Within ML-r2SCAN+rVV10, amorphous P23Se49Te28 (remark: a learned potential made the glass) is found to have a modulus of elasticity of 16 GPa.
Within ML-r2SCAN meta-GGA, CaIn4Ga2 intermetallic [P4/nbm, #125] is found to have a plasma frequency of 4.7 eV.
Within ML-r2SCAN meta-GGA, Ag4GeO4 [P-1, #2] is found to have an estimated E_gap of 0.3 eV.
Within ML-HSE06 + SOC, the In0.3125Ga0.6875As0.375P0.625/InxAl1−xSb (x = 0.1875) heterojunction, coherently strained to (001)-oriented InAs0.625P0.375 (remark: this method failed a lab check) is found to have a VBO (In0.3125Ga0.6875As0.375P0.625 relative to In0.1875Al0.8125Sb) of -0.4 eV.
Within ML-HSE06 hybrid DFT, amorphous As14Si9Se42Te35 (remark: a learned potential made the glass) is found to have an estimated band gap excluding tail states of 1.8 eV.
the Hg0.125Cd0.6875Mg0.1875Te/CdxMg1−xTe (x = 0.8125) heterojunction, coherently strained to (001)-oriented CdTe was studied in ML-HSE06 + SOC (remark: this method failed a lab check), where its VBO (Hg0.125Cd0.6875Mg0.1875Te relative to Cd0.8125Mg0.1875Te) equals 0.1 eV.
Within ML-r2SCAN meta-GGA, C7H7ClO4 [P-1, #2] is found to have an electronic contribution to the dielectric constant from r2SCAN of 2.8.
Within ML-r2SCAN meta-GGA, Zr2Pd on Si(110), with segregated In is found to have an energy per unit interface area of -0.1 J/m^2.